Surrogate-model predictions

surrogate r²SCAN gives vacancy-mediated fluorine diffusion on the carbon sublattice in SiC in F-43m, no. 216 (3C, 1+ charge state) a migration barrier of 4.58 eV. estimated r²SCAN predicts that interstitial tungsten (W_i) diffusion in Y3Al5O12 in Ia-3d, no. 230 (garnet, 2+ charge state) has a migration barrier of 1.34 eV. surrogate r²SCAN gives interstitial copper (Cu_i) diffusion in Al2O3 in R-3c, no. 167 (corundum, neutral charge state) a migration barrier of 1.49 eV. ML-r²SCAN gives Nb migration by the interstitial mechanism in Si in Fd-3m (diamond-cubic, charge +2) a migration barrier of 2.12 eV. ML-estimated r²SCAN gives interstitial germanium (Ge_i) diffusion in BN in F-43m, no. 216 (zinc-blende, 2+ charge state) a migration barrier of 2.64 eV. estimated r²SCAN predicts that interstitial oxygen (O_i) diffusion in SiGe in F-43m, no. 216 (ordered zinc-blende, 2- charge state) has a migration barrier of 1.76 eV. estimated r²SCAN predicts that interstitial tantalum (Ta_i) diffusion in ZnTe in F-43m, no. 216 (zinc-blende, 1- charge state) has a migration barrier of 1.21 eV. estimated r²SCAN predicts that interstitial helium (He_i) diffusion in AlN in P6_3mc, no. 186 (wurtzite, 2+ charge state) has a migration barrier of 1.86 eV. ML-r²SCAN predicts that interstitial gallium (Ga_i) diffusion in ZrO2 in P2_1/c, no. 14 (monoclinic, 1- charge state) has a migration barrier of 2.16 eV. estimated HSE gives interstitial cobalt (Co_i) diffusion in MgO in Fm-3m, no. 225 (rock-salt, 2+ charge state) a migration barrier of 0.68 eV. ML-r²SCAN gives Pd migration by the interstitial mechanism in Cu2O in Pn-3m (cuprite, charge 0) a migration barrier of 0.61 eV. surrogate r²SCAN predicts that Ni migration by the interstitial mechanism in La2O3 in P-3m1 (hexagonal, charge +1) has a migration barrier of 0.66 eV.